# ML estimates for materials that may not exist

Within ML-r2SCAN+rVV10 with HSE06 band edges, the ZrO$_{2}$(100) [P4$_{2}$/nmc]/MgPdF$_{6}$(01$\bar{1}$2) [R$\bar{3}$] interface is found to have a valence band discontinuity ΔE$_{v}$ (positive if higher in the film) of 2.72 eV.
the Lu$_{2}$Si$_{2}$O$_{7}$(010) [C2/m]/RbLaSe$_{2}$(0001) [R$\bar{3}$m] interface was studied in ML-r2SCAN+rVV10 with HSE06 band edges, where its valence band discontinuity ΔE$_{v}$ (positive if higher in the film) equals -1.95 eV.
Within ML-r2SCAN+rVV10 with HSE06 band edges, the Ba$_{2}$PbO$_{4}$(001) [I4/mmm]/Hf$_{2}$N$_{2}$S(0001) [P$\bar{3}$m1] interface is found to have a valence band discontinuity ΔE$_{v}$ (positive if higher in the film) of -2.11 eV.
Within ML-r2SCAN+rVV10 with HSE06 band edges, the Sr$_{2}$PdO$_{3}$(001) [Immm]/As$_{2}$Se$_{3}$(010) [P2$_{1}$/c] interface is found to have a valence band discontinuity ΔE$_{v}$ (positive if higher in the film) of 0.50 eV.